The following values are all machine-learning estimates of the named functional's results, rather than calculations or measurements. Some random noise has been added.

In the ML-predicted r2SCAN+rVV10 description of the Pt3Sn(111)/rock salt-type TiC(001) boundary decorated with 2.1e14 S atoms per square centimetre (remark: this method has passed no lab check, and failed one on pairs that react), the separation energy per unit area (after relaxation, impurity kept on the side that minimizes the energy) is 1.5 J/m2.
Our ML-predicted HSE06 estimate of the pair binding energy (neutral charge states, negative if unbound) for the nearest-neighbour pair of one Se atom in place of a host O atom and an interstitial Al atom in Ga2O3 (C2/m) is about -1.2 eV.
As for the H interstitial immediately neighbouring interstitial Cr in bulk 2H-WS2, the pair stabilization energy (energy saved by combining two neutral defects into a neutral complex) with ML-predicted HSE06 comes out at 1.4 eV.
If you need the neutral binding energy (referenced to the two isolated neutral defects, positive if pairing is favoured) for the Ru_i defect directly beside a single Co interstitial in Si, ML-predicted HSE06 gives 1.2 eV.
The predicted interfacial segregation energy for interstitial H sitting between the amorphous Al2Si2O7 film and the Ge(001) surface (remark: an idealized interface; a learned potential made the glass), using ML-predicted r2SCAN, is -2.19 eV.
In ML-predicted HSE06, the defect-pair binding energy associated with a pair of adjacent defects in 4H-SiC comprising the Cu_Si substitutional defect and the F_i defect (remark: all defects neutral) is 2.00 eV.
Applied to an extra C atom between lattice sites held at a vacancy with three Te on neighbouring lattice sites in Si (Fd-3m) (remark: all defects neutral), ML-predicted HSE06 gives the interstitial trapping energy as 0.7 eV.
Question: For an overlayer of Ni(001) on TiO2-ended cubic perovskite-type SrTiO3(001) with S at 0.15 monolayer coverage at the buried interface (remark: not checked against measurements), what is the work of separation after relaxation in ML-predicted r2SCAN? Answer: 0.2 J/m2.
Note on the Cu interstitial in the interfacial region of C49-TiSi2 (C49)/SiGe(001) (remark: an idealized interface): segregation energy per dopant atom with ML-predicted r2SCAN is -1.8 eV.
Modelling the Mn_i defect at the interface that Si(001) forms with NbGe2 (remark: an idealized interface) with ML-predicted r2SCAN, one finds that the interface segregation energy (lowest-energy interface site minus semiconductor bulk site) is -2.4 eV.
ML-predicted r2SCAN predicts the relaxed work of separation (cost per unit area of detaching the film, with the impurity on the more favourable face) for the interface between Au(111) and Ti-ended PbTiO3(100) (tetragonal perovskite structure) containing S at an areal density of 9.2 nm^-2 (remark: not checked against measurements) to be 0.2 J/m².
The table lists the ML-predicted HSE06 binding energy for the nearest-neighbour configuration of the Na_i defect and the Ti monovacancy in anatase TiO2 (remark: all defects neutral) as about 4.88 eV.
The entry for substitutional Mg at an interface site in the Zr5Te4 (relaxed from COD 8101423)/Si(001) stack (remark: an idealized interface) records the ML-predicted r2SCAN segregation energy (negative when the best interface site is more stable than a site inside the semiconductor) as -2.9 eV.
